* Y4Sb5Au6 [P-3]: ML-r2SCAN ε2 at 0.75 eV excluding the intraband (Drude) term 22.0
* CuCo5Ga4 [P4/mmm]: ML-r2SCAN ε2 at 0.75 eV excluding the intraband (Drude) term 35.6
* Sr9Mg7Sc2Ag12 [Cmce]: ML-r2SCAN ε2 at 0.75 eV excluding the intraband (Drude) term 58
* Sb3Se [I-4]: ML-r2SCAN ε2 at 0.75 eV excluding the intraband (Drude) term 49.5
* TiNbGa [P2_1/m]: ML-r2SCAN ε2 at 0.75 eV excluding the intraband (Drude) term 47.6
* CsCoH3 [P63/mmc]: ML-r2SCAN ε2 at 0.75 eV excluding the intraband (Drude) term 0.508
* CaIn4Pb5 [P4/mmm]: ML-r2SCAN ε2 at 0.75 eV excluding the intraband (Drude) term 82
* Y2Si2Al [Fm-3m]: ML-r2SCAN ε2 at 0.75 eV excluding the intraband (Drude) term 24.7
* Y4CuAg2Zn [R-3m]: ML-r2SCAN ε2 at 0.75 eV excluding the intraband (Drude) term 37.4
* Mo3Zn2Si4 [C2]: ML-r2SCAN ε2 at 0.75 eV excluding the intraband (Drude) term 17.1
* LaPdIn [Cm]: ML-r2SCAN ε2 at 0.75 eV excluding the intraband (Drude) term 41.9
* LaScSnRh6W4 [P4/mmm]: ML-r2SCAN ε2 at 0.75 eV excluding the intraband (Drude) term 42.0
* RhCuInZn [F-43m]: ML-r2SCAN ε2 at 0.75 eV excluding the intraband (Drude) term 11.7
* Er2RhPtGe4 [P4/nmm]: ML-r2SCAN ε2 at 0.75 eV excluding the intraband (Drude) term 39.3
* MgMn2Ga2SnGeRu4 [R-3m]: ML-r2SCAN ε2 at 0.75 eV excluding the intraband (Drude) term 27.4
* ScRh [Pnma]: ML-r2SCAN ε2 at 0.75 eV excluding the intraband (Drude) term 61